formula	method	energy per unit area to separate the interface into unrelaxed slabs [J/m2]
ML WSi2N4 supported on RuO2(110)	ML-r2SCAN+rVV10	0.41
ML MoSSe (S side down) supported on Rh(111)	ML-r2SCAN+rVV10	1.65
ML ZrS2 supported on Pt3Sn(111)	ML-r2SCAN+rVV10	1.05
monolayer Bi2Te3 on Au(110)	ML-r2SCAN+rVV10	0.90
monolayer MoSSe (Se side down) on Mg(0001)	ML-r2SCAN+rVV10	0.49
ML MoSi2N4 supported on PdBi2	ML-r2SCAN+rVV10	0.31
ML BiOBr supported on CoSi2(110)	ML-r2SCAN+rVV10	0.29
ML ZrSe2 supported on Au(111)	ML-r2SCAN+rVV10	0.65
monolayer PtSe2 on Sb(0001)	ML-r2SCAN+rVV10	0.27
ML WSe2 supported on NiTe2	ML-r2SCAN+rVV10	0.30
ML SnS supported on TaC(100)	ML-r2SCAN+rVV10	0.83
monolayer Bi2Te3 on Zr(10-10)	ML-r2SCAN+rVV10	4.31
monolayer WSSe (Se side down) on Y(10-10)	ML-r2SCAN+rVV10	1.39
ML Sb2Te3 supported on Ni(100)	ML-r2SCAN+rVV10	2.68
ML SnO supported on As(01-12)	ML-r2SCAN+rVV10	0.28
ML PtSe2 supported on Os(0001)	ML-r2SCAN+rVV10	1.75
ML ZrNCl supported on NbSe2	ML-r2SCAN+rVV10	0.23
ML MoSSe (S side down) supported on Mg(0001)	ML-r2SCAN+rVV10	0.70
ML PbI2 supported on Ag(100)	ML-r2SCAN+rVV10	0.40
ML ZrS3 supported on Al(100)	ML-r2SCAN+rVV10	0.70
ML antimonene supported on Pb(100)	ML-r2SCAN+rVV10	0.38
ML ZrS2 supported on Y(10-10)	ML-r2SCAN+rVV10	3.11
ML PdSe2 supported on VSe2	ML-r2SCAN+rVV10	0.29
ML arsenene supported on Bi(0001)	ML-r2SCAN+rVV10	0.30
ML ZrS3 supported on Sn(100)	ML-r2SCAN+rVV10	0.36
ML BiOCl supported on VTe2	ML-r2SCAN+rVV10	0.22
ML MoSi2N4 supported on Pd(111)	ML-r2SCAN+rVV10	0.61
monolayer ZrNCl on CoSi2(110)	ML-r2SCAN+rVV10	0.26
ML GeS supported on Ag(110)	ML-r2SCAN+rVV10	0.88
monolayer GaS on TiC(100)	ML-r2SCAN+rVV10	0.42
ML SnSe supported on Fe(110)	ML-r2SCAN+rVV10	3.10